Estimates, from a fitted model

For each compound: ML-estimated volume per atom V₀ [Å³]; ML-estimated melting temperature T_m [K]; ML-estimated Debye temperature Θ_D [K]
ZrCu₃Se₂Br₆: 26, 725, 164
triclinic MnP₂WO₇ (P-1, No. 2): 12.5, 1297, 389
SiCuS₄H₂: 17.6, 775, 309
K₄Cu₄SCl₁₀: 24, 637, 203
Co₂₁Al₆Sb₂: 12.1, 1406, 363
EuAsCdF: 21, 1414, 235
TbNi₀.₁₆B₃.₈₄: 10.3, 2715, 715
Na2Co3H8S4O16: 10.4, 754, 423
Sr2Re6S11: 19.9, 1510, 238
GaH₈ON: 9.8, 344, 289
NbSiF6: 16.6, 495, 205
Nb2H8Ba6Cl8O5: 19.3, 958, 223
Mg2Sb2O7: 11.0, 1808, 578
Si₅H₃S₂IO₂: 20, 649, 239
CuHgO₂: 13.2, 1126, 207
NaP(HO)2: 12.6, 558, 343
Mg0.92Ga1.95Co0.05O4: 10.2, 2087, 622
Al₂I₃: 38, 585, 126
Cs₂PtS₂: 30, 1145, 166
K₂WSi₂O₉: 14.8, 1276, 386
K6NiHg2O6: 21, 1019, 220
LaMoH₃C₅SO₈: 12.9, 763, 292
VAgPbO₄: 15.2, 1074, 221
Ca₂Y₂Te₃O₂: 24, 1786, 237
ScAl₃B₄O₁₂: 8.7, 1606, 835
Ge8H9AlO6: 14.1, 632, 290
K2Mn3H4S3O16: 11.6, 853, 357
V₃AgH₂Co₃S₁₂: 17.9, 1004, 280
Rb₃Bi₂Cl₉: 32, 848, 157
Ta₁₀Si₁₆Br₅: 17.0, 1809, 360
SmAsO₃: 13.7, 1429, 358
cubic TiCu₂Au (Fm-3m, No. 225): 14.1, 1415, 301